Task: estimate the ML-r2SCAN meta-GGA result for Ga0.58Ta0.42O1.92 glass (remark: a learned potential made the glass).
Answer: static dielectric constant 13.2